P4mm BaTiO3(110) deposited on P6/mmm AlB2(10-11)
functional: ML-r2SCAN+rVV10
remark: this method failed a lab check
work of interfacial separation: 1.6 J/m²